Estimates for ideal, clean interfaces

PtSb (101̄0) (P6₃/mmc) grown on DyCl₃ (010) (Cmcm) by surrogate r2SCAN+rVV10 (remark: this method failed a lab check: work of separation) → work of separation W_sep 0.22 J m⁻²
Pt₃Sn (111)–C-terminated WC (0001) interface by surrogate r2SCAN+rVV10 (remark: this method has passed no lab check, and failed one on pairs that react) → work of separation W_sep 4.14 J m⁻²
YH₂ (111) (Fm3̄m) grown on YAg (111) (Pm3̄m) by surrogate r2SCAN+rVV10 → work of separation W_sep 1.47 J m⁻²
P-31m Ta2N(0001) on P63/mmc WS2(0001) by surrogate r2SCAN+rVV10 (remark: this method failed a lab check: work of separation) → work of separation W_sep 2.21 J m⁻²
PtGe₂ (110) (Pnnm) grown on BaNb₄O₆ (001) (P4/mmm) by surrogate r2SCAN+rVV10 → work of separation W_sep 0.93 J m⁻²
Sm (0001) (P6₃/mmc) grown on Sr₃As₄ (010) (Fdd2) by surrogate r2SCAN+rVV10 (remark: this method failed a lab check: work of separation) → work of separation W_sep 1.53 J m⁻²
Ca (111)–MgO (110) interface by surrogate r2SCAN+rVV10 (remark: this method failed a lab check: a work of adhesion's change between two substrates) → work of separation W_sep 1.75 J m⁻²
CuPd (110)–LiTaO₃ (112̄0) interface by surrogate r2SCAN+rVV10 (remark: this method failed a lab check: a work of adhesion's change between two substrates) → work of separation W_sep 1 J m⁻²
Sr₂PdO₃ (001) (Immm) grown on TiO₂ (110) (P4₂/mnm) by surrogate r2SCAN+rVV10 → work of separation W_sep 0.72 J m⁻²
NiSi₂ (111) (Fm3̄m) grown on Ca₂SnO₄ (111) (Pbam) by surrogate r2SCAN+rVV10 (remark: this method failed a lab check: work of separation) → work of separation W_sep 1.64 J m⁻²
ZrS (001) (P4/nmm) grown on YPt₂ (110) (Fd3̄m) by surrogate r2SCAN+rVV10 → work of separation W_sep 1.59 J m⁻²
NbB₂ (0001) (P6/mmm) grown on Co (110) (Fm3̄m) by surrogate r2SCAN+rVV10 → work of separation W_sep 4.68 J m⁻²
AlF₃ (101̄1) (R3̄c) grown on Sr₄As₂O (101) (I4/mmm) by surrogate r2SCAN+rVV10 → work of separation W_sep 1.38 J m⁻²
CoPt (001) (P4/mmm) grown on ErSb (100) (Fm3̄m) by surrogate r2SCAN+rVV10 → work of separation W_sep 2.84 J m⁻²
Bi₂Te₂S (0001) (R3̄m) grown on SrS (100) (Fm3̄m) by surrogate r2SCAN+rVV10 → work of separation W_sep 0.34 J m⁻²
KO (110) (Cmce) grown on RbErS₂ (101̄1) (R3̄m) by surrogate r2SCAN+rVV10 → work of separation W_sep 0.62 J m⁻²